Surrogate-model predictions

We ran ML-HSE06 on a complex of a C-on-Mo substitution and a La-on-Mo substitution in 2H-molybdenum disulphide (remark: shallow levels aren't counted) and found that its transition level above valence band (-1/-2) is 0.96 eV.
When a complex of an As-on-Ga substitution and a native P interstitial in zinc-blende gallium(III) phosphide is calculated with ML-predicted HSE06 (remark: shallow levels aren't counted), the transition level above valence band (0/-1) is 1.56 eV.
We ran estimated HSE06 on a complex of an O-on-Zr antisite defect and a vacant Hf site in ordered Hf0.5Zr0.5O2 [Pc] (alloy with ordered site occupancy) (remark: shallow levels aren't counted) and found that its transition level above valence band (-5/-6) is 3.82 eV.
We ran surrogate HSE06 on a complex of a Cl-on-N substitution and a Mn-on-Al substitution in wurtzite aluminum nitride (remark: shallow levels aren't counted) and found that its transition level above valence band (0/-1) is 5.29 eV.
We ran surrogate HSE06 on a complex of a Cl-on-O substitution and a S-on-O substitution in rutile titania [P42/mnm] (remark: shallow levels aren't counted) and found that its transition level above valence band (+7/+5) is 1.07 eV.
When a complex of a P-on-Ga substitution and a native N interstitial in wurtzite gallium(III) nitride [P63mc] is calculated with surrogate HSE06 (remark: shallow levels aren't counted), the transition level above valence band (+1/-1) is 3.02 eV.
When Mo on Al's site next to interstitial Cr in alpha-Al2O3 [R-3c] is calculated with ML-HSE06 (remark: shallow levels aren't counted), the transition level above valence band (0/-1) is 6.08 eV.
When a complex of a F-on-C substitution and an interstitial Cr atom in 4H-silicon carbide [P63mc] is calculated with ML-predicted HSE06 (remark: shallow levels aren't counted), the transition level above valence band (+3/+2) is 0.44 eV.
When Ge on B's site next to Se on N's site in BN [F-43m] is calculated with ML-predicted HSE06 (remark: shallow levels aren't counted), the transition level above valence band (+2/0) is 3.91 eV.
We ran ML-HSE06 on a complex of a Se-on-O substitution and an interstitial Cu atom in monoclinic hafnia (remark: shallow levels aren't counted) and found that its transition level above valence band (+8/+6) is 0.37 eV.
We ran ML-estimated HSE06 on Re on Hf's site next to interstitial H in HfSiO4 [I41/amd] (remark: shallow levels aren't counted) and found that its transition level above valence band (+1/0) is 4.09 eV.
When a complex of a C-on-La substitution and an interstitial N atom in hexagonal lanthana [P-3m1] is calculated with estimated HSE06 (remark: shallow levels aren't counted), the transition level above valence band (-4/-6) is 4.75 eV.
When Be on Si's site next to C on Si's site in β-Si3N4 [P63/m] is calculated with surrogate HSE06 (remark: shallow levels aren't counted), the transition level above valence band (0/-1) is 1.08 eV.
When Ga on Ge's site next to Na on Ge's site in zinc-blende SiGe [F-43m] (an ordered alloy) is calculated with ML-estimated HSE06 (remark: shallow levels aren't counted), the transition level above valence band (-2/-3) is 1.09 eV.
We ran estimated HSE06 on a complex of an O-on-Si antisite defect and a Re-on-Si substitution in low quartz (silicon dioxide) (remark: shallow levels aren't counted) and found that its transition level above valence band (+3/+2) is 0.77 eV.
When a complex of Na at a substitutional site and an interstitial H atom in diamond-cubic germanium [Fd-3m] is calculated with ML-HSE06 (remark: shallow levels aren't counted), the transition level above valence band (0/-1) is 0.36 eV.
We ran ML-HSE06 on a complex of a Ba-on-B substitution and a Si-on-B substitution in cubic boron arsenide [F-43m] (remark: shallow levels aren't counted) and found that its transition level above valence band (+2/+1) is 0.27 eV.
When N on F's site next to Na on Ca's site in CaF2 [Fm-3m] is calculated with ML-estimated HSE06 (remark: shallow levels aren't counted), the transition level above valence band (+1/0) is 2.87 eV.
We ran ML-predicted HSE06 on a complex of an Al-on-Cu substitution and an In-on-Cu substitution in cuprite copper(I) oxide (remark: shallow levels aren't counted) and found that its transition level above valence band (+1/0) is 1.4 eV.